## Ga0.1875In0.8125As/In0.75Al0.25As0.375Sb0.625 interface, coherently strained to (110)-oriented CdSe0.6875Te0.3125
ML-HSE06 with spin–orbit coupling results
remark: this method failed a lab check
valence-band offset (In0.8125Ga0.1875As minus In0.75Al0.25As0.375Sb0.625): -0.26 eV

## Si0.53125Ge0.40625Sn0.0625/Ge interface, coherently strained to (001)-oriented Al0.5Ga0.5As
ML-HSE06 with spin–orbit coupling results
remark: this method failed a lab check
valence-band offset (Si0.53125Ge0.40625Sn0.0625 minus Ge): -0.33 eV

## Ga0.5In0.5Sb/In0.4375Al0.5625P0.4375Sb0.5625 interface, coherently strained to (001)-oriented In0.375Al0.625As
ML-HSE06 with spin–orbit coupling results
remark: this method failed a lab check
valence-band offset (In0.5Ga0.5Sb minus In0.4375Al0.5625P0.4375Sb0.5625): 0.85 eV

## Al0.4375Ga0.5625As0.4375P0.5625/Ge interface, coherently strained to (001)-oriented GaAs
ML-HSE06 with spin–orbit coupling results
remark: this method failed a lab check
valence-band offset (Al0.4375Ga0.5625As0.4375P0.5625 minus Ge): -1.04 eV

## Al0.4375Ga0.5625As/Cd0.25Mg0.75S on Ge(110)
ML-HSE06 with spin–orbit coupling results
remark: this method failed a lab check
valence-band offset (Al0.4375Ga0.5625As minus Cd0.25Mg0.75S): 2.13 eV

## GaAs/MgTe0.125Se0.875 interface, coherently strained to (001)-oriented GaAs
ML-HSE06 with spin–orbit coupling results
remark: this method failed a lab check
valence-band offset (GaAs minus MgSe0.875Te0.125): 1.23 eV

## In0.125Ga0.875As/Al0.6875Ga0.3125As0.5625P0.4375 on AlP(110)
ML-HSE06 with spin–orbit coupling results
remark: this method failed a lab check
valence-band offset (In0.125Ga0.875As minus Al0.6875Ga0.3125As0.5625P0.4375): 0.81 eV

## Al0.25Ga0.75As0.375P0.625/Ga0.8125Al0.1875As interface, coherently strained to (001)-oriented GaAs
ML-HSE06 with spin–orbit coupling results
remark: this method failed a lab check
valence-band offset (Al0.25Ga0.75As0.375P0.625 minus Al0.1875Ga0.8125As): -0.21 eV

## Ga0.25Al0.75N/In0.0625Al0.3125Ga0.625N interface, coherently strained to (0001)-oriented AlN
ML-HSE06 with spin–orbit coupling results
remark: this method failed a lab check
valence-band offset (Al0.75Ga0.25N minus In0.0625Al0.3125Ga0.625N): -0.59 eV

## Al0.25In0.75As/ZnTe0.125Se0.875 interface, coherently strained to (001)-oriented GaP0.5625Sb0.4375
ML-HSE06 with spin–orbit coupling results
remark: this method failed a lab check
valence-band offset (In0.75Al0.25As minus ZnSe0.875Te0.125): 0.74 eV

## Ga0.3125Al0.6875Sb/Al0.1875In0.8125P interface, coherently strained to (110)-oriented Ge
ML-HSE06 with spin–orbit coupling results
remark: this method failed a lab check
valence-band offset (Al0.6875Ga0.3125Sb minus In0.8125Al0.1875P): 1.30 eV

## AlP0.125As0.875/Ga0.25Al0.75As interface, coherently strained to (110)-oriented GaAs
ML-HSE06 with spin–orbit coupling results
remark: this method failed a lab check
valence-band offset (AlAs0.875P0.125 minus Al0.75Ga0.25As): -0.20 eV